| Crystal | Symmetry | Method | Remark | Maximum zone-center phonon frequency (no LO-TO splitting) [1/cm] |
|---|---|---|---|---|
| Ca₂RbCs₂F₇ | I4/mmm | ML-r2SCAN+rVV10 | without LO-TO splitting | 434 |
| zinc azide | C2 | ML-r2SCANh | without LO-TO splitting | 2314 |
| Sr3MnTi2O9 | P-3m1 | ML-r2SCAN+U | without LO-TO splitting | 837 |
| Sc₃Li₂K₃Cs₄P₆ | Ibam | ML-r2SCAN+rVV10 | without LO-TO splitting | 407 |
| Pt₂₁V₂B₆ | Cmcm | ML-DFT (r2SCAN) | without LO-TO splitting | 578 |
| SnFeAg₂S₄ | Cc | ML-DFT (r2SCAN) | without LO-TO splitting | 346 |
| TaCu₆O₈ | I422 | ML-DFT (r2SCAN) | without LO-TO splitting | 720 |
| Zn₉Be₆Ca₁₂Si₂O₃₁ | Pc | ML-DFT (r2SCAN) | without LO-TO splitting | 967 |
| Hf₄Cu₃CaO₁₂ | Im3̄ | ML-DFT (r2SCAN) | without LO-TO splitting | 754 |
| Cd₂Si | Fm3̄m | ML-r2SCANh | without LO-TO splitting | 214 |
| MnAg₂F₆ | P2₁/c | ML-DFT (r2SCAN) | without LO-TO splitting | 593 |
| CdAl4Sb4S | R3m | ML-r2SCAN+rVV10 | without LO-TO splitting | 424 |
| hafnium tetrachloride | P2/c | ML-r2SCAN+rVV10 | without LO-TO splitting | 378 |
| BaSeO₃·H₂O | P2₁/c | ML-r2SCAN+rVV10 | without LO-TO splitting | 3466 |
| orthorhombic ferric molybdate | - | ML-DFT (r2SCAN) | without LO-TO splitting | 1015 |
| Hf2N2Te | P42/nmc | ML-DFT (r2SCAN) | without LO-TO splitting | 695 |
| BeGeAs2 | I-42d | ML-hybrid DFT (HSE06) | without LO-TO splitting | 553 |
| Mo₆Cr₄C₁₅ | Cmcm | ML-DFT (r2SCAN) | without LO-TO splitting | 1046 |
| NiSrSi₂O₆ | C2/c | ML-r2SCAN+U | without LO-TO splitting | 1042 |
| KCo4(PO4)3 | Pnnm | ML-r2SCAN+U | without LO-TO splitting | 1196 |
| ScYCs₂Se₄ | P3̄m1 | ML-r2SCAN+rVV10 | without LO-TO splitting | 251 |
| Rb3MnCl5 | I4/mcm | ML-r2SCAN+U+rVV10 | without LO-TO splitting | 318 |
| NbCoNi14 | Fm-3m | ML-DFT (r2SCAN) | without LO-TO splitting | 318 |
| magnesium germanide | Fm3̄m | ML-r2SCANh | without LO-TO splitting | 253 |
| Co₂Sm₂O₅ | Pnma | ML-r2SCAN+U | without LO-TO splitting | 651 |
| Hf₂BaS₃ | P4̄m2 | ML-DFT (r2SCAN) | without LO-TO splitting | 353 |
| Zn₃Hf₅ | P6₃/mcm | ML-DFT (r2SCAN) | without LO-TO splitting | 215 |
| DyGaO3 | P63/mmc | ML-DFT (r2SCAN) | without LO-TO splitting | 723 |
| Y₂La₃B₃O₁₂ | C2/m | ML-DFT (r2SCAN) | without LO-TO splitting | 1181 |
| Ni₁₈Ce₂SbP₄ | P3̄1m | ML-DFT (r2SCAN) | without LO-TO splitting | 419 |
| MnMg₂F₆ | P3̄m1 | ML-r2SCAN+U | without LO-TO splitting | 518 |
| HfCaSe₃ | C2/m | ML-r2SCAN+rVV10 | without LO-TO splitting | 243 |